Within ML-HSE, Co2Sn3Se3O3 [#161] is found to have an estimated band gap Eg of 1.2 eV.
Ba3Sc2BrClO5 [#15] was studied in ML-r²SCAN, where its κL (avg., isotopically pure, 300 K, r2SCAN-BTE) equals 1.8 W/m·K.
I4/m Nb4N5(001) on F-43m ScAuSn(100) was studied in ML-r²SCAN+rVV10 (remark: this method failed a lab check), where its work of separation (WoS) equals 1.5 J m⁻².
Within ML-r²SCAN with HSE06 band edges, the CaGe2/diamond(110) metal-semiconductor junction (remark: this method failed a lab check) is found to have a ΦBn of 4.2 eV.
F replacing S in CaS [#225] was studied in ML-DD-RSH-CAM (remark: further charges may be stable), where its transition level ε(+/0) measured from the VBM equals 4.0 eV.
Within ML-r²SCAN+rVV10, CdOF2 [C2/m] is found to have a heat of formation of -1.8 eV atom⁻¹.
Cu2ReI3 [#44] was studied in ML-r²SCAN, where its heat of formation equals 0.0 eV atom⁻¹.
Within ML-r²SCAN+rVV10 with HSE06 band edges, Ti2O3(0001)/AlF3(11-20) (remark: this method failed a lab check) is found to have a ΦBn of 2.6 eV.
Within ML-HSE, Ho2Hg(SO4)2(TeO3)2(010) surface [#2] (from the bulk band edges) (remark: 4f levels left out) is found to have an ionization potential (IP) of 8.2 eV.
SbFe(11-20) surface [#166] was studied in ML-r²SCAN+D4, where its E_vac − EF equals 4.6 eV.
monolayer MoSe2 covered by a-Hf2V2O9 was studied in ML-r²SCAN with hybrid band edges (remark: a learned potential made the glass; this method failed a lab check), where its conduction band offset (Hf2V2O9 relative to MoSe2) equals 0.3 eV.
Within ML-r²SCAN, AuGaSi3 [#74] is found to have a bulk modulus B0 of 92 GPa.
Within ML-r²SCAN with HSE06 band edges, V on Ir's site in InGaIrO6 [P-31c] (remark: further charges may be stable) is found to have a transition level ε(+/0) measured from the VBM of 0.7 eV.
Within ML-RPBE, the (105) surface of Zr3BC [P21212] is found to have an Ead of H using RPBE of -1.2 eV.
monolayer GaTe supported on ZrSiS was studied in ML-r²SCAN+rVV10 with HSE06 band edges (remark: this method failed a lab check), where its ΦBn equals 1.2 eV.
Within ML-r²SCAN, Ti4CrGe3 [I4/mcm] is found to have a bulk modulus B0 of 131 GPa.